Estimates, from a fitted model

Columns: ML-estimated incompressibility [gigapascals]; ML-estimated ΔH_f [eV atom⁻¹]; ML-estimated coefficient of thermal expansion [10⁻⁶/K]; ML-estimated melting point [K]; ML-estimated thermal conductivity [W/(m K)]
cubic Cs₀.₀₅K₀.₉₅F (Fm3̄m, no. 225) is 30.9 -2.95 33 1101 3.84
CuGaSO is 90 -1.14 9 1397 3.09
NiO₆Cl₂ is 28.1 -0.31 29 584 2.93
hexagonal Ti₂AlFe (P6₃/mmc, no. 194) is 132 -0.35 11 1512 18.7
Hg3Se4 is 34.0 -0.19 12 830 0.62
As5Sr2 is 40.1 -0.72 14 1237 1.10
MgAu2C4N4 is 19.8 0.18 19 639 2.72
K₀.₄₃Na₁.₅₇MgC₂O₆ is 63 -2.13 20 1042 2.44
CaCuAsF is 76 -1.89 19 1331 3.95
tetragonal InBrS (P4/nmm, no. 129) is 21.7 -0.91 22 960 1.75
Na6Ge36B is 54 -0.02 13 709 7.9
SePdGe is 116 -0.49 12 1142 3.55
triclinic Na₆Cu₈O₁₁ (P1̄, no. 2) is 63 -1.15 16 1192 4.03
Cu₅Al₃ is 126 -0.19 18 1155 110
Nd₂SiO₄(CO₃) is 116 -3.15 13 1609 1.42
HfAg₄S₃Se is 48.8 -0.63 15 1149 0.301